Estimates, from a fitted model

Columns: ML-estimated stiffness coefficient C12 [GPa]; ML-estimated Debye temperature θ_D [K]; ML-estimated thermal conductivity [W/(m K)]; ML-estimated elastic modulus E [GPa]; ML-estimated temperature of fusion [K]
YAgF4 66 316 1.60 77 1163
MoNiFe (space group No. 229) 165 449 22.9 255 1622
Li0.7Rb0.3HoF4 40.3 333 2.64 77 1150
Sm0.8Pr0.2 24.5 158 7.6 47.7 1250
In0.98Pb0.02 33.7 115 53 18.0 396
germanium monoxide 45.5 380 6.4 74 1023
CsBaBr3 10.5 142 0.61 21.4 1038
BaDy2HI7 13.1 125 0.476 24.4 938
Mo3Sb2.1O4.9 (space group No. 229) 88 311 12.6 125 1509
Os3Bi 165 233 13.0 216 1813
Rb0.8Li0.2SmS2 23.9 258 1.67 64 1758
rubidium strontium fluoride 21.0 295 2.37 55 1373
Tl0.85Ga0.15 34.7 80.9 30.9 15.7 494
Ti0.56Pd0.44 114 325 14.5 151 1549
fluorine 3.57 157 2.33 8.9 78.0
Rh3Sn 174 314 21.2 209 1763